Predictions of a model fitted to DFT (not first-principles results):

We ran ML-DFT-r2SCAN on SrLa₈Ir₂ (C2/m) and found that its Drude plasma energy ħΩ_p is 1.96 eV.
When Mg₅Zr₄Ga (P4/mmm) is calculated with ML-DFT-r2SCAN, the Drude plasma energy ħΩ_p is 3.45 eV.
We ran ML-DFT-r2SCAN on Zr₆Rh₇Ga₁₆ (Fm3̄m) and found that its Drude plasma energy ħΩ_p is 2.50 eV.
We ran ML-r2SCAN+rVV10 on BaSn₆Bi₂ (C2/m) and found that its Drude plasma energy ħΩ_p is 3.51 eV.
We ran ML-DFT-r2SCAN on Ca₈Y₃Zn₆In₆Au₁₆ (Pmmn) and found that its Drude plasma energy ħΩ_p is 3.38 eV.
We ran ML-DFT-r2SCAN on IrCoGa₂ (P4/mmm) and found that its Drude plasma energy ħΩ_p is 4.53 eV.
We ran ML-DFT-r2SCAN on Cu3Ga (Pm-3m) and found that its Drude plasma energy ħΩ_p is 9.11 eV.
We ran ML-DFT-r2SCAN on Rh3PdPt3 (R-3) and found that its Drude plasma energy ħΩ_p is 5.18 eV.
We ran ML-r2SCAN+rVV10 on Mg₂CuP₄Ir (C2/m) and found that its Drude plasma energy ħΩ_p is 3.37 eV.
We ran ML-DFT-r2SCAN on La₄Be₂C (I4/mmm) and found that its Drude plasma energy ħΩ_p is 2.77 eV.
When Y4NiCu3 (Pmm2) is calculated with ML-DFT-r2SCAN, the Drude plasma energy ħΩ_p is 3.59 eV.
When RhNi₆Sn (Pnma) is calculated with ML-DFT-r2SCAN, the Drude plasma energy ħΩ_p is 3.71 eV.
When Nb₇Ta₃ (P6₃mc) is calculated with ML-DFT-r2SCAN, the Drude plasma energy ħΩ_p is 4.91 eV.
When BaCo3Ge2 (P63/mmc) is calculated with ML-DFT-r2SCAN, the Drude plasma energy ħΩ_p is 3.49 eV.
We ran ML-DFT-r2SCAN on SiPd9Sc2 (P4/mmm) and found that its Drude plasma energy ħΩ_p is 3.49 eV.
We ran ML-DFT-r2SCAN on Ti₄Nb₂Mn (C2/m) and found that its Drude plasma energy ħΩ_p is 3.35 eV.